Estimated by a model fitted to DFT

formula & functional & remark & interfacial work of separation [J m-2] \\
\hline
HfB$_2$(11$\bar{2}$0)/Al(111) interface & ML-r2SCAN+rVV10 & - & 3.14 \\
I4/mcm V5Si3(100) on Pn-3m Ag2O(100) & ML-r2SCAN+rVV10 & this method failed a lab check: work of separation & 5.04 \\
TaN(10$\bar{1}$0) (P$\bar{6}$m2)/CeO$_2$(111) interface & ML-r2SCAN+rVV10 & this method failed a lab check: work of separation & 1.3 \\
V$_2$AlC(0001)/BaTiF$_6$(01$\bar{1}$2) interface & ML-r2SCAN+rVV10 & this method failed a lab check: work of separation & 1.18 \\
β-Co(100)/V$_3$Si(110) interface & ML-r2SCAN+rVV10 & - & 4.83 \\
NdPt$_2$(111)/BaSiO$_3$(001) interface & ML-r2SCAN+rVV10 & this method failed a lab check: work of separation & 1.31 \\
P3121 AlAsO4(01-12) on R-3 NaBiO3(0001) & ML-r2SCAN+rVV10 & - & 0.32 \\
YGe(111)/Sb(0001) interface & ML-r2SCAN+rVV10 & - & 0.78 \\
MoB$_2$(10$\bar{1}$4)/TmMg(100) interface & ML-r2SCAN+rVV10 & - & 3.34 \\
ErMg(100)/ScGe(111) interface & ML-r2SCAN+rVV10 & - & 2.2 \\
Fm-3m Rb2PtCl6(111) on C2/m MnPS3(001) & ML-r2SCAN+rVV10 & - & 0.22 \\
Al(110)/ZrTe(10$\bar{1}$0) interface & ML-r2SCAN+rVV10 & - & 0.73 \\
TiTe$_2$(0001)/ZrIr$_3$(100) interface & ML-r2SCAN+rVV10 & - & 2.01 \\
Pm-3m HoTl(110) on Cmc21 Gd3GaO6(110) & ML-r2SCAN+rVV10 & this method failed a lab check: work of separation & 1.72 \\
W$_2$C(010)/Cu(100) interface & ML-r2SCAN+rVV10 & - & 3.84 \\
TmAu(100)/ZrS(001) interface & ML-r2SCAN+rVV10 & - & 1.96 \\